Surrogate-model predictions

We ran ML-estimated r2SCAN+rVV10 on a Cr₃C₂(001)/CaF₂(111) junction (remark: this method failed a lab check: work of separation) and found that its work of separation is 0.6 J/m².

When Fm-3m Ir(111) on Im-3m Li(110) is calculated with ML-estimated r2SCAN+rVV10, the work of separation is 3.2 J/m².

When a Nb₅Se₄(100)/K₂PtCl₆(100) junction is calculated with ML-estimated r2SCAN+rVV10 (remark: this method failed a lab check: work of separation), the work of separation is 0.2 J/m².

When an YH₂(111)/GaP(111)B junction is calculated with ML-estimated r2SCAN+rVV10 (remark: this method failed a lab check: work of separation), the work of separation is 2.1 J/m².

When Pm-3m RbCaF3(100) on Fm-3m K2S(110) is calculated with ML-estimated r2SCAN+rVV10, the work of separation is 0.6 J/m².

We ran ML-estimated r2SCAN+rVV10 on a Ti₃AlC(100)/AuSn(101̄0) junction and found that its work of separation is 2.3 J/m².

We ran ML-estimated r2SCAN+rVV10 on a MnIr(112)/Ti₃O(101̄1) junction and found that its work of separation is 4.5 J/m².

When an YZn(110)/hexagonal CdSe(112̄0) junction is calculated with ML-estimated r2SCAN+rVV10 (remark: this method failed a lab check: work of separation), the work of separation is 1.8 J/m².

We ran ML-estimated r2SCAN+rVV10 on a NaYS₂(0001)/Ba₂ZnN₂(110) junction and found that its work of separation is 0.6 J/m².

When a Nb₂B₃(010)/VRh₃(100) junction is calculated with ML-estimated r2SCAN+rVV10, the work of separation is 4.7 J/m².

We ran ML-estimated r2SCAN+rVV10 on a NbGe₂(101̄1)/LaPt₂(111) junction and found that its work of separation is 2.8 J/m².

When a Hf(101̄0)/GaGeTe(0001) junction is calculated with ML-estimated r2SCAN+rVV10 (remark: this method failed a lab check: work of separation), the work of separation is 1.6 J/m².

When a NiAl(110)/Sr₂Nb₂O₇(010) junction is calculated with ML-estimated r2SCAN+rVV10 (remark: this method failed a lab check: work of separation), the work of separation is 1.2 J/m².

We ran ML-estimated r2SCAN+rVV10 on P63/mmc Re(10-10) on P4/mmm Ba2Nb5O9(001) and found that its work of separation is 2 J/m².

When a TiN(100)/Ho(0001) junction is calculated with ML-estimated r2SCAN+rVV10, the work of separation is 2.5 J/m².

When a TiRe(100)/Mg₂Si(110) junction is calculated with ML-estimated r2SCAN+rVV10 (remark: this method failed a lab check: work of separation), the work of separation is 3.1 J/m².